Cd0.96Zn0.04Te has an ML-estimated band gap that is 1.5 electron volts.

Ba0.75Sr0.25Zn2P2 [#164] (ML-estimated band gap: 1.06 electron-volts)

Nd2P3Zn sample notes — ML-estimated fundamental band gap should be 0.08 eV.

OK so LiSe16Sr4Te2Yb5 has an ML-estimated energy gap of 1.56 electron volts.

In contrast, Ba1.25Sr3.75In4Te4S7 has an ML-estimated bandgap of 2.31 electronvolts.

For the model, Sn2SbS1.9Se0.1I3 gets an ML-estimated band-gap energy of 1.8 eV.

Sr2ZnMoSe6 (I4/m), ML-estimated band gap energy: 1.72 eV (RT)

In contrast, HgCr2S0.24Se3.76 (#227) has an ML-estimated band gap of 0.62 eV.